Surrogate-model predictions for materials that may not exist:

Calculations on the V_{Ca}^0 defect in calcium indium antimonide CaInSb (P4/nmm, No. 129) (Ca-rich chemical potentials) with ML-r2SCAN+rVV10 yield an E_form of 3.24 eV. Calculations on the V_{Sb}^0 defect in Ga4Sb3N (P-43m, No. 215) (Sb-rich chemical potentials) with ML-r²SCAN yield an E_form of 1.50 eV. With ML-r²SCAN, we obtain for a neutral C vacancy in NaBC (P63/mmc) (C-rich) an E_form of 3.86 eV. With ML-r²SCAN, we obtain for the V_{Ga}^0 defect in thorium gallium carbide ThGa4C4 (P-3m1, No. 164) (Ga-rich chemical potentials) an E_form of 1.96 eV. With ML-r²SCAN, we obtain for the V_{Ge}^0 defect in Ce2GeTe (P63/mmc, No. 194) (Ge-rich chemical potentials) an E_form of 2.60 eV. Calculations on the V_{Ag}^0 defect in CaZn7Ag6AsPd5 (P4mm, No. 99) (Ag-rich chemical potentials) with ML-r²SCAN yield an E_form of 0.49 eV. With ML-r2SCAN+rVV10, we obtain for the V_{Se}^0 defect in scandium cadmium selenide Sc2CdSe (P63/mmc, No. 194) (Se-rich chemical potentials) an E_form of 4.69 eV. Calculations on the V_{Cr}^0 defect in Cr-Fe-Al compound Cr8FeAl (Pmma, No. 51) (Cr-rich chemical potentials) with ML-r²SCAN yield an E_form of 1.63 eV. Calculations on a neutral K vacancy in K2YbCdAs2 (P-4m2) (K-rich) with ML-r²SCAN yield an E_form of 1.05 eV. With ML-r²SCAN, we obtain for a neutral I vacancy in Ba2CrMnI6 (I4/mmm) (I-rich) an E_form of 2.53 eV. Calculations on the V_{Ag}^0 defect in thallium silver titanium telluride Tl2Ag2TiTe4 (P42/mcm, No. 132) (Ag-rich chemical potentials) with ML-r2SCAN+rVV10 yield an E_form of 0.61 eV. With ML-r²SCAN, we obtain for the V_{O}^0 defect in calcium lutetium niobium oxide Ca15Lu6Nb2O28 (Pna21, No. 33) (O-rich chemical potentials) an E_form of 6.49 eV. Calculations on the V_{Te}^0 defect in scandium magnesium telluride Sc2MgTe4 (R-3m, No. 166) (Te-rich chemical potentials) with ML-r²SCAN yield an E_form of 3.24 eV. With ML-r²SCAN, we obtain for the V_{Mg}^0 defect in Ca-Mg-Cu-Ni compound CaMg6Cu4Ni (P2/m, No. 10) (Mg-rich chemical potentials) an E_form of 1.23 eV. Calculations on a neutral Al vacancy in La6AlSe2S3 (C2/m) (Al-rich) with ML-r2SCAN+rVV10 yield an E_form of 1.43 eV. Calculations on the V_{B}^0 defect in NaSiB6 (Cmce, No. 64) (B-rich chemical potentials) with ML-r²SCAN yield an E_form of 3.90 eV.